Output of a DFT surrogate for possibly hypothetical materials

Ag6MgPt (P4/mmm) | ML-r2SCAN meta-GGA | bulk elastic modulus: 111 GPa
a-Ga0.02Ge0.09Sb0.14Se0.75 | ML-r2SCAN+D3 (remark: a learned potential made the glass) | estimated band gap excluding tail states: 1.38 eV